Estimates, from a fitted model

For each compound: ML-estimated highest phonon frequency [cm⁻¹]; ML-estimated thermal conductivity κ [W/(m K)]; ML-estimated modulus of compression [GPa]; ML-estimated hardness H [HV]; ML-estimated Debye temperature θ_D [K]
NbSiS | 420 12 139 708 482
F4Se | 760 1.3 10.8 109 184
Rb2Yb3Re2P3O20 | 1200 2.6 68 647 332
Pr3Cl2Se2As0.94P0.06S4 | 420 0.8 48.4 240 241
Tb3Hf4Si4 | 330 11 105 715 319
Sc0.94Y0.06OF | 650 4.8 138 761 568
Mn3V3S5 | 370 4.2 80 373 361
SeTeO5 | 910 3.3 37.0 361 281
ZnP2H4O4 | 2500 1.8 23.7 254 317
Ho2CoFeO6 | 670 3.3 182 1200 447
rhombohedral NdSc3(BO3)4 (space group R32) | 1300 5.4 156 903 567
Ba2CaSO6 | 950 2.7 109 629 434
BaTePb2O6 | 700 1.2 87 398 260
CsPtF3 | 470 1.8 39.0 224 171
AlV4Se8 | 380 2.0 86 427 295
MnKO2 | 630 3.5 89 509 475
AgO2 | 730 14 79 421 308
ordered Na0.5Rb1.5IrO3 | 670 1.9 57 453 242
rhombohedral Li0.06Cu0.94CN (space group R3m) | 2300 2.8 25.6 286 244
Ru0.95Mn0.05Cl2O | 680 3.5 31.5 257 227
Na6Ge2O7 | 760 3.3 54 322 419
Ga2Ag4PdSe6 | 280 0.32 46.4 169 172
trigonal P2Pt3S8 (space group P-3m1) | 670 3.9 19.3 211 177
Pb2ZrSnO6 | 740 2.0 123 523 336